Properties predicted by machine learning for materials that may not exist.

| compound | symmetry | system | theory | remark | trap level Et − Ev (+/0) [eV] |
|---|---|---|---|---|---|
| Zn2AuSbO6 | Cccm | interstitial hydrogen atom (H_i) | ML-r²SCAN with HSE06 band edges | further charges may be stable | 2.38 |
| YDyO3 | P6_3cm | oxygen monovacancy (V_O) | ML-DD-RSH-CAM | further charges may be stable; 4f levels left out | 5.22 |
| AgYS2 | Pna2_1 | sulfur self-interstitial (S_i) | ML-DD-RSH-CAM | further charges may be stable | 0.57 |
| LiNbO3-type MgSnO3 | - | antimony incorporated on the tin sublattice (Sb_Sn) | ML-HSE06 | further charges may be stable | 4.10 |
| ZnCd3Hg2S6 | P2_12_12_1 | sulfur-on-cadmium antisite (S_Cd) | ML-r²SCAN+rVV10 with HSE06 band edges | further charges may be stable | 0.73 |
| NaMnAs | P4/nmm | Sb on Mn's site | ML-r²SCAN+rVV10 with HSE06 band edges | further charges may be stable | 0.75 |
| Y6MoO12 | R-3 | zirconium incorporated on the yttrium sublattice (Zr_Y) | ML-HSE06 | further charges may be stable | 2.68 |
| PoO2 | Fm-3m | interstitial hydrogen atom (H_i) | ML-HSE06 | further charges may be stable | 2.55 |
| yttrium gallium garnet (Y3Ga5O12) | - | palladium incorporated on the oxygen sublattice (Pd_O) | ML-HSE06 | further charges may be stable | 3.11 |
| Ca2SiSe4 | I4/mmm | Se vacancy | ML-HSE06 | further charges may be stable | 0.97 |
| K2MgAl2O6 | C2/m | nitrogen incorporated on the oxygen sublattice (N_O) | ML-HSE06 | further charges may be stable | 1.18 |
| Hf7Re(P2O7)8 | P1 | oxygen self-interstitial (O_i) | ML-r²SCAN with HSE06 band edges | further charges may be stable | 0.77 |
| Ba3SbN | P6_3/mmc | promethium incorporated on the barium sublattice (Pm_Ba) | ML-HSE06 | further charges may be stable; 4f levels left out | 1.43 |
| Ti3GeO8 | C222 | nitrogen incorporated on the oxygen sublattice (N_O) | ML-r²SCAN with HSE06 band edges | further charges may be stable | 1.14 |
| Ba3ZnNb2O9 | P-3m1 | aluminum incorporated on the zinc sublattice (Al_Zn) | ML-r²SCAN with HSE06 band edges | further charges may be stable | 4.02 |
| SiSe2 | P2_1/c | cesium incorporated on the selenium sublattice (Cs_Se) | ML-r²SCAN+rVV10 with HSE06 band edges | further charges may be stable | 1.61 |
| olivine-type Mg2SiSe4 | - | scandium incorporated on the magnesium sublattice (Sc_Mg) | ML-HSE06 | further charges may be stable | 2.34 |
| Sc2S3 | Fddd | hafnium incorporated on the scandium sublattice (Hf_Sc) | ML-HSE06 | further charges may be stable | 1.97 |
| WTe2 | P6_3/mmc | interstitial hydrogen atom (H_i) | ML-HSE06 | further charges may be stable | 1.00 |
| BiIrS | P213 | As on S's site | ML-r²SCAN with HSE06 band edges | further charges may be stable | 0.19 |
| Sc2Ge2O7 | P2_1/m | oxygen self-interstitial (O_i) | ML-DD-RSH-CAM | further charges may be stable | 2.72 |
| PbSe | R3m | Bi on Pb's site | ML-DD-RSH-CAM | further charges may be stable | 0.77 |
| K2Se | Fm-3m | potassium self-interstitial (K_i) | ML-DD-RSH-CAM | further charges may be stable | 4.47 |
| SnGe7Te8 | R3m | gadolinium incorporated on the tin sublattice (Gd_Sn) | ML-r²SCAN+rVV10 with HSE06 band edges | further charges may be stable; 4f levels left out | 0.57 |
| YVO4 | I4_1/a | chlorine incorporated on the oxygen sublattice (Cl_O) | ML-HSE06 | further charges may be stable | 2.55 |
| AgPWO6 | P-31c | nickel incorporated on the silver sublattice (Ni_Ag) | ML-HSE06 | further charges may be stable | 1.68 |
| V2O5 | Cmcm | Cl on O's site | ML-r²SCAN+rVV10 with HSE06 band edges | further charges may be stable | 2.68 |
| Sr2CaO3 | P-3m1 | La on Ca's site | ML-r²SCAN with HSE06 band edges | further charges may be stable | 4.88 |
| CuBS2 | P-4m2 | boron-on-sulfur antisite (B_S) | ML-HSE06 | further charges may be stable | 0.19 |
| BaRa2CoC3N3 | P6_3/mmc | nitrogen monovacancy (V_N) | ML-HSE06 | further charges may be stable | 0.74 |
| Ba2DyNbO6 | P2_1/c | oxygen monovacancy (V_O) | ML-DD-RSH-CAM | further charges may be stable; 4f levels left out | 5.02 |
| Mg6Se5S | C2/m | chromium incorporated on the magnesium sublattice (Cr_Mg) | ML-HSE06 | further charges may be stable | 0.99 |